# Properties predicted by machine learning for materials that may not exist

[ML-r²SCAN shifted to the HSE06 gap] hexagonal ordered In0.5Sc0.5N in No. 194: estimated E_onset − Eg = 0.341 eV
[ML-r²SCAN+rVV10 shifted to the HSE06 gap] Cs3K3I2Br4 in P3: estimated E_onset − Eg = 0.076 eV
[ML-r²SCAN+rVV10 shifted to the HSE06 gap] orthorhombic SrKSbS3 in No. 55: estimated E_onset − Eg = 0.214 eV
[ML-r²SCAN+rVV10 shifted to the HSE06 gap] triclinic C9H18N4O2 in No. 2: estimated E_onset − Eg = 0.087 eV
[ML-r²SCAN+U shifted to the HSE06 gap] triclinic La3MoP6O24 in No. 1: estimated E_onset − Eg = 0.067 eV
[ML-r²SCAN shifted to the HSE06 gap + spin-orbit coupling] trigonal BiYP2O8 in No. 164: estimated E_onset − Eg = 0.171 eV
[ML-r²SCAN shifted to the HSE06 gap] monoclinic Ru2CuBa3O9 in No. 12: estimated E_onset − Eg = 0.094 eV
[ML-r²SCAN+rVV10 shifted to the HSE06 gap] monoclinic AgNaKSb in No. 11: estimated E_onset − Eg = 0.354 eV
[ML-r²SCAN+rVV10 shifted to the HSE06 gap] Ba2SbKTe4 in Pn-3: estimated E_onset − Eg = 0.112 eV
[ML-r²SCAN+U shifted to the HSE06 gap] monoclinic MoTaAlO6 in No. 15: estimated E_onset − Eg = 0.203 eV
[ML-r²SCAN+U shifted to the HSE06 gap] rhombohedral Mo2Fe2UCa2O12 in No. 146: estimated E_onset − Eg = 0.136 eV
[ML-r²SCAN shifted to the HSE06 gap] monoclinic Cs2KCoC6N6 in No. 14: estimated E_onset − Eg = 0.073 eV